A fitted model's guesses:

ML-r2SCAN predicts that rhombohedral LiTa2Co2CuAl2 [R3m, rhombohedral] has an elastic shear modulus of 96 GPa.
ML-r2SCAN predicts that rhombohedral MnFeSi9N3 [R-3m, rhombohedral] has an elastic shear modulus of 97 GPa.
ML-r2SCAN predicts that triclinic KMoO2(PO4) [P-1, triclinic] has an elastic shear modulus of 21.5 GPa.
ML-r2SCAN gives SrMgGe2 [Pnma] an elastic shear modulus of 35.2 GPa.
ML-r2SCAN predicts that tetragonal Ce3NiSiS7 [P-42m, tetragonal] has an elastic shear modulus of 35.0 GPa.
ML-r2SCAN gives trigonal Sc2Pd4SnAl [P-3m1, trigonal] an elastic shear modulus of 43.2 GPa.
ML-r2SCAN+rVV10 gives tetragonal LiV3Pd2S7 [P4/mmm, tetragonal] an elastic shear modulus of 28.6 GPa.
ML-r2SCAN+U+rVV10 predicts that triclinic Cs2NaLaAg2V8Si14O46 [P1, triclinic] has an elastic shear modulus of 29.4 GPa.
ML-PBEsol gives trigonal Sc3SiN2 [P3, trigonal] an elastic shear modulus of 99 GPa.
ML-r2SCAN gives Ba3Zn4Sn2 [C2/m] an elastic shear modulus of 22.4 GPa.
ML-r2SCAN+U predicts that tetragonal CrSnNbO6 [P4_2nm, tetragonal] has an elastic shear modulus of 105 GPa.
ML-r2SCAN predicts that AgLi3GeTe4 [I4/m] has an elastic shear modulus of 9.2 GPa.